Source of all values: a machine-learned model estimating the named method's output, not calculations or measurements. Some random noise has been added.

System: the (Cu_Si–Alᵢ) defect complex in diamond cubic Si; functional: surrogate DFT-HSE06; binding energy (positive if they attract) (between neutral defects): 3.5 eV.
Within surrogate r2SCAN+rVV10, the separation energy per unit area (after relaxation, impurity kept on the side that minimizes the energy) for the Sn(100)/LiTaO₃(10-10) (lithium niobate type) stack with oxygen at a coverage of 1/2 ML between the layers (remark: this method failed a lab check: a work of adhesion's change between two substrates) comes to 0.79 J/m^2.
For the pair binding energy (positive = bound) for neutral defects for an As–F defect pair (As_O–F_i) in Si2N2O (Cmc2_1, No. 36), the surrogate DFT-HSE06 value is 1.9 eV.
For a system consisting of As on O's site next to Te on O's site in hexagonal La2O3 (P-3m1), the surrogate DFT-HSE06 binding energy of the complex for neutral pair from neutral constituents (positive means attraction) is -0.6 eV.
Property: segregation energy; system: an extra tungsten atom between lattice sites at the interface between Hf₂Ga₃ (relaxed from COD 1522706) and Ge(111) (remark: an idealized interface); surrogate DFT-r2SCAN value: -3.3 eV.
Checked the surrogate DFT-HSE06 E$_{b}$ (isolated defects minus complex) for neutral defects for W on Ge's site next to interstitial Ni in diamond-cubic Ge (Fd-3m) and got 1.4 eV.
For Fe_i-Au_i in zinc-blende Si0.5Ge0.5 (F-43m, alloy in an ordered configuration), we find the surrogate DFT-HSE06 E_bind for neutral defects (energy released on pairing) to be 0.4 eV.
Estimated interface segregation energy for a single zirconium interstitial at the Si(110) face beneath a layer of RhO₂ (relaxed from COD 1538934) (remark: an idealized interface) (surrogate DFT-r2SCAN): about -2.95 eV.
System: a single copper interstitial at the interface between Os and Si(111) (remark: an idealized interface); functional: surrogate DFT-r2SCAN; segregation energy per dopant atom: about -1.09 eV.
Surrogate DFT-r2SCAN puts the film-substrate work of separation (including relaxation, with the impurity remaining on the surface where it is more stable) for Rh(001) deposited over 1.3e15 atoms/cm² of titanium on ZrSiO₄(101) (zircon type) (remark: not checked against measurements) at about 2.1 J/m^2.
Question: For the (Ni_{i}–Ta_{Si}) defect complex in Si, what is the association energy (energy released on pairing) for neutral pair from neutral constituents in surrogate DFT-HSE06? Answer: 2.79 eV.
In the surrogate DFT-HSE06 description of a monovacancy with four Be substituted in its first shell in elemental silicon-I (remark: all defects neutral), the total cluster binding energy is 5.8 eV.
Property: relaxed separation energy per unit area; system: MoSi₂(001) (molybdenum disilicide type) covered first with 6.5 oxygen atoms per square nanometre and then with Ag(001) (remark: not checked against measurements); surrogate DFT-r2SCAN value: 1.0 J/m^2.
The surrogate DFT-HSE06 prediction for the attachment energy (one extra neutral interstitial joining a neutral cluster, positive if bound) of the defect in silicon made by adding the niobium interstitial to a single Ge3V defect is about 2.6 eV.
